Surrogate-model predictions

surrogate HSE06 gives one N atom in place of a host O atom in the first coordination shell of the Cr interstitial in monoclinic HfO2 (P21/c) a complex binding energy, N_O(-1) + Cr_i(0) → N_O–Cr_i(-1) of 0.31 eV.
ML-HSE06 gives a Be atom occupying an Al site paired with a Cu interstitial in α-Al2O3 (R-3c) a binding energy (attraction positive) for Be_Al(-1) + Cu_i(+1) → Be_Al–Cu_i(0) of 1.1 eV.
ML-hybrid DFT (HSE06) gives a titanium-on-silicon substitution neighboring a vanadium interstitial defect in β-silicon nitride (remark: shallow levels aren't counted) a transition level ε(0/-) measured from the VBM of 4.08 eV.
surrogate HSE06 gives S on O's site next to interstitial N in monoclinic Ga2O3 (remark: shallow levels aren't counted) a thermodynamic +5/+3 level above the valence band of 0.87 eV.